{"formula": "orthorhombic SrIn2GeO6", "sg": "Cmc21", "xc": "ML-HSE", "estimated energy gap [eV]": 3.47}
{"formula": "tetragonal elemental iron", "sg": "P42/mnm", "case": "(110) facet", "xc": "ML-r²SCAN", "work function [eV]": 4.70}
{"formula": "CuGa3O6", "sg": "P2/c", "case": "O on Cu's site", "xc": "ML-r2SCAN with HSE06 band edges", "remark": "further charges may be stable", "trap level Et − Ev (0/+) [eV]": 1.21}
{"formula": "a-Mg–Si–Ti–O (25.5 at.% Mg, 13.4 at.% Si, 2.9 at.% Ti and 58.2 at.% O)", "xc": "ML-r²SCAN", "remark": "a learned potential made the glass", "ΔE_form [eV per atom]": -2.95}